SrAgAuIn [P2/c] by ML-DFT (r2SCAN) => unscreened plasma frequency 4.30 eV
VWGaB2 [Pmmn] by ML-DFT (r2SCAN) => unscreened plasma frequency 3.29 eV
Hf6BaCu [I4/mmm] by ML-DFT (r2SCAN) => unscreened plasma frequency 2.83 eV
La3Pt2P4 [C2/m] by ML-DFT (r2SCAN) => unscreened plasma frequency 2.76 eV
Y2Ir4CuGa3 [P-4m2] by ML-DFT (r2SCAN) => unscreened plasma frequency 3.46 eV
NbPd6Zn5 [Cmmm] by ML-DFT (r2SCAN) => unscreened plasma frequency 3.61 eV
Ta18V3Fe15Si3Pd [P4/mmm] by ML-DFT (r2SCAN) => unscreened plasma frequency 2.73 eV
SmMg10Ga14Ag2Pd2 [P-3m1] by ML-DFT (r2SCAN) => unscreened plasma frequency 4.80 eV
MgCoRhAs [F-43m] by ML-DFT (r2SCAN) => unscreened plasma frequency 4.05 eV
La6Yb6Nd12Er2Te31 [Pnma] by ML-r2SCAN+rVV10 => unscreened plasma frequency 0.79 eV
ordered Ag3SbTe1.6Se2.4 [Cmcm] by ML-r2SCAN+rVV10 => unscreened plasma frequency 0.87 eV
Sr2Ca4Ta6Ru3 [C2/m] by ML-DFT (r2SCAN) => unscreened plasma frequency 2.31 eV
Mo3Re5 [R32] by ML-DFT (r2SCAN) => unscreened plasma frequency 5.12 eV
WVRu6 [P-6m2] by ML-DFT (r2SCAN) => unscreened plasma frequency 5.22 eV
Ce3ScGa2Co6 [Fd-3m] by ML-DFT (r2SCAN) => unscreened plasma frequency 2.26 eV
La2Sc3In [Fmmm] by ML-DFT (r2SCAN) => unscreened plasma frequency 2.14 eV